These calculated values have been blurred a little, so none is exact

compound, symmetry, case, theory, remark, result
monoclinic HfO2, -, one Ba atom in place of a host Hf atom paired with N substituting for O at nearest-neighbour distance, approximate HSE06, the host may rearrange around Ba_Hf–N_O(+3), +3/+2 charge-state transition energy above the VBM 1.51 eV
beta-Ga2O3, C2/m, nearest-neighbour configuration of F on the O sublattice and C on the O sublattice, approximate HSE06, C_O–F_O(+5) may not be converged; the host may rearrange around C_O–F_O(+3), thermodynamic charge transition level (+5/+3) from the valence band 1.8 eV
α-Al2O3, -, complex of C at a site normally held by O and Cu at an interstitial site at nearest-neighbour separation, approximate HSE06, C_O–Cu_i(+8) may not be converged; C_O–Cu_i(+7) may not be converged; the host may rearrange around C_O–Cu_i(+7); a level of C_O–Cu_i may be missing, +8/+7 ionization level above the VBM 0.2 eV
wurtzite AlN, -, Ti in place of one Al atom paired with an Y atom occupying an Al site, approximate HSE06, -, 0/-1 thermodynamic level (from VBM) 5.39 eV
wurtzite GaN, -, As-on-N substitution paired with the V_N defect at nearest-neighbour distance, approximate HSE06, -, thermodynamic charge transition level (+1/0) from the valence band 2.86 eV
3C-SiC, F-43m, Cl at a C site, approximate HSE06, -, ε(+3/+2) referenced to the valence band edge 1.91 eV
diamond, -, Ge at a site normally held by C directly beside the Mg_C substitutional defect, approximate HSE06, -, -1/-2 ionization level above the VBM 5.31 eV